However they are worded, all statements below give machine-learned estimates of the named method's results, not calculations or measurements. Some random noise has been added.

Property: work of separation (relaxed separated slabs minus the joined interface, per unit area, with the impurity on its preferred side); system: the In(101)/BaF2(111) (fluorite structure) stack with Cl impurities at 3.0e14 cm⁻² between the layers (remark: this method failed a lab check: a work of adhesion's change between two substrates); ML-estimated r2SCAN+rVV10 value: 0.3 J/m2.
Our ML-estimated r2SCAN+rVV10 estimate of the relaxed work of adhesion for the Ir(111)/ilmenite-type ZnTiO3(0001) interface with an amount of H equivalent to 1/2 ML (remark: this method failed a lab check: a work of adhesion's change between two substrates) is 1.1 J/m².
Q: What is the ML-estimated r2SCAN relaxed film-substrate work of separation for TiC(110) (rock salt structure) covered first with C at a dose of 9.5e14 cm^-2 and then with Ba(110) (remark: not checked against measurements)? A: about 1.61 J/m².
We consider the Sc(0001)/B-ended ZrB2(0001) (aluminium diboride structure) interface with 9.9e14 B atoms per square centimetre (remark: not checked against measurements), for which the ML-estimated r2SCAN interfacial work of separation is 4.3 J/m².
Next is Ti2N(101) (anti-rutile structure) coated with Ag(001), with 8.2 C atoms per square nanometre at the boundary (remark: this method has passed no lab check, and failed one on pairs that react), where ML-estimated r2SCAN+rVV10 puts the work of separation (relaxed separated slabs minus the joined interface, per unit area, with the impurity on its preferred side) at about 1.3 J/m².
Based on ML-estimated r2SCAN, the interfacial work of separation for TiAl(101) deposited over N at a coverage of 0.88 ML on HfO2(210) (polar orthorhombic hafnia structure) (remark: not checked against measurements) is estimated at 1.0 J/m².
Turning to a layer of Pd(001) on a substrate of M′-fergusonite-type YTaO4(010) with 1.0e15 atoms/cm² of F sandwiched between them (remark: not checked against measurements), the ML-estimated r2SCAN separation energy per unit area (after relaxation, impurity kept on the side that minimizes the energy) amounts to about 0.6 J/m2.
Our ML-estimated r2SCAN estimate of the interfacial work of separation for Pt(001) on GaPO4(01-12) (berlinite structure) with 8.9 B atoms per square nanometre where the two meet (remark: not checked against measurements) is 1.27 J/m2.
The relaxed work of separation (impurity left on the energetically preferred surface) that ML-estimated r2SCAN assigns to IrO2(110) (rutile structure) coated with Pt(001), with an amount of B equivalent to 0.69 ML at the boundary (remark: not checked against measurements) is 2.6 J/m².
